Machine-learning estimates, not calculations

{"compound": "bulk 2H-MoS2", "system": "nearest-neighbor pair of tantalum substituting for molybdenum and a niobium atom occupying a molybdenum site", "method": "ML-estimated HSE06", "remark": "shallow levels aren't counted", "charge transition level (-1/-2) below the conduction band minimum [eV]": 1.08}
{"compound": "beta-Si3N4", "system": "nearest-neighbor pair of a Na_i interstitial and an extra, interstitial H atom", "method": "ML-estimated HSE06", "defect-pair binding energy for H_i(+1) + Na_i(+1) → H_i–Na_i(+2) [eV]": -0.57}
{"compound": "cubic BN", "system": "nearest-neighbour configuration of Cu at an interstitial site and a single O atom replacing N", "method": "estimated HSE06", "remark": "shallow levels aren't counted", "ε(+3/+2) referenced to the valence band edge [eV]": 0.16}
{"compound": "wurtzite AlN", "space_group": "P63mc", "system": "As_N-Li_i complex", "method": "estimated HSE06", "association energy for As_N(+1) + Li_i(+1) → As_N–Li_i(+2) [eV]": -0.26}
{"compound": "silicon", "system": "1NN complex of an empty Si lattice site with interstitial Be", "method": "surrogate HSE06", "remark": "shallow levels aren't counted", "ε(+1/0) above the valence band maximum [eV]": 0.35}
{"compound": "θ-Al2O3", "system": "empty O lattice site and a single P atom replacing O side by side", "method": "surrogate HSE06", "energy gain upon P_O(+1) + v_O(+2) → P_O–v_O(+3) [eV]": -0.27}
{"compound": "4H-SiC", "system": "S at a site normally held by C directly beside Ga occupying one C site", "method": "ML-predicted HSE06", "binding energy with pair and constituents neutral [eV]": 2.15}
{"compound": "α-quartz SiO2", "space_group": "P3221", "system": "nearest-neighbour configuration of an interstitial Be atom and Hf at a site normally held by Si", "method": "surrogate HSE06", "remark": "shallow levels aren't counted", "ε(0/-1) − E_V [eV]": 7.75}
{"compound": "rhombohedral LaAlO3", "system": "Fe on La's site next to Sr on La's site", "method": "ML-HSE06", "remark": "shallow levels aren't counted", "position of the +2/+1 level above the VBM [eV]": 0.15}
{"compound": "bixbyite In2O3", "system": "La on the In sublattice with P at a site normally held by O as its nearest neighbour", "method": "estimated HSE06", "remark": "shallow levels aren't counted", "location of ε(+3/+1) above the valence band edge [eV]": 1.8}
{"compound": "AlAs", "space_group": "F-43m", "system": "Zr migration by the vacancy mechanism, zinc-blende, on Al's site, paired with a vacancy of Al, charge -2", "method": "surrogate r2SCAN", "kinetic barrier to long-range diffusion [eV]": 1.97}
{"compound": "InGaZnO4", "space_group": "P2/m", "system": "single Ta atom replacing In next to Cd occupying one Ga site, an ordered alloy", "method": "surrogate HSE06", "remark": "shallow levels aren't counted", "(+2/+1) level measured from the valence band maximum [eV]": 0.12}